Estimates for ideal, clean interfaces

[ML-predicted r²SCAN+rVV10] tetragonal Nb₅Se₄(110) covered by cubic V₃Sn(100): ideal work of separation = 1.92 J/m^2
[ML-predicted r²SCAN+rVV10] orthorhombic FeAl₆(001) covered by pyrochlore Bi₂Ru₂O₇(111): ideal work of separation = 3.7 J/m^2
[ML-predicted r²SCAN+rVV10] cubic FeSi(110) covered by tetragonal CuGaTe₂(103): ideal work of separation = 1.6 J/m^2
[ML-predicted r²SCAN+rVV10] trigonal Ag₂F(10-10) covered by hexagonal NbN(10-10): ideal work of separation = 1.55 J/m^2
[ML-predicted r²SCAN+rVV10] tetragonal TaAs(103) covered by orthorhombic Nb₃B₄(001): ideal work of separation = 3.77 J/m^2
[ML-predicted r²SCAN+rVV10] orthorhombic Na₂PtO₂(001) covered by hexagonal Ti₂InN(10-10) (remark: this method failed a lab check: work of separation): ideal work of separation = 0.42 J/m^2
[ML-predicted r²SCAN+rVV10] zinc blende-structured SiC(110)/Ag(001) interface (remark: this method failed its lab check): ideal work of separation = 1.92 J/m^2
[ML-predicted r²SCAN+rVV10] I4/mcm CoSn2(110) on Pmmn Cu3Al(100): ideal work of separation = 2.08 J/m^2
[ML-predicted r²SCAN+rVV10] tetragonal Nb₅Te₄(110) covered by monoclinic TaSb₂(10-1): ideal work of separation = 0.73 J/m^2
[ML-predicted r²SCAN+rVV10] Ta-terminated ε-TaN-structured TaN(0001)/Cd(0001) interface (remark: this method has passed no lab check, and failed one on pairs that react): ideal work of separation = 3.39 J/m^2
[ML-predicted r²SCAN+rVV10] hexagonal Ru(10-11) covered by hexagonal YSi₂(10-11): ideal work of separation = 3.91 J/m^2
[ML-predicted r²SCAN+rVV10] cubic CdS(111)B covered by hexagonal WC(10-10) (remark: this method failed a lab check: work of separation): ideal work of separation = 0.8 J/m^2
[ML-predicted r²SCAN+rVV10] R-3m RbLaO2(10-14) on Pbam Bi2Al4O9(010): ideal work of separation = 0.61 J/m^2
[ML-predicted r²SCAN+rVV10] P6/mmm La10Si8O3(10-10) on Cmcm NbB(001): ideal work of separation = 2.97 J/m^2
[ML-predicted r²SCAN+rVV10] Cmcm Hf3AlN(010) on P-3m1 Sc2C(0001): ideal work of separation = 2.87 J/m^2
[ML-predicted r²SCAN+rVV10] Pb(111) on CaO(110) (rock salt structure) (remark: this method failed a lab check: a work of adhesion's change between two substrates): ideal work of separation = 0.92 J/m^2
[ML-predicted r²SCAN+rVV10] hexagonal K₃Sb(10-10) covered by trigonal Nd₂O₂Se(0001): ideal work of separation = 0.35 J/m^2
[ML-predicted r²SCAN+rVV10] cubic HgF₂(111) covered by MAX-phase Ti₂GaN(0001) (remark: this method failed a lab check: work of separation): ideal work of separation = 5.23 J/m^2
[ML-predicted r²SCAN+rVV10] orthorhombic MoO₃(100) covered by tetragonal ZnGeP₂(110): ideal work of separation = 0.47 J/m^2
[ML-predicted r²SCAN+rVV10] LaAlO₃(10−14)/Be(0001) interface (remark: this method failed a lab check: a work of adhesion's change between two substrates): ideal work of separation = 1.26 J/m^2
[ML-predicted r²SCAN+rVV10] orthorhombic RuP₂(101) covered by inverse perovskite Ti₃AlN(100) (remark: this method failed a lab check: work of separation): ideal work of separation = 3.74 J/m^2
[ML-predicted r²SCAN+rVV10] orthorhombic ScGe₂(010) covered by hexagonal Re(10-11): ideal work of separation = 4.65 J/m^2
[ML-predicted r²SCAN+rVV10] face-centered cubic Au(100) covered by orthorhombic HfSi₂(010): ideal work of separation = 2.99 J/m^2
[ML-predicted r²SCAN+rVV10] cubic CoAl(110) covered by orthorhombic Pd₃S(001): ideal work of separation = 2.74 J/m^2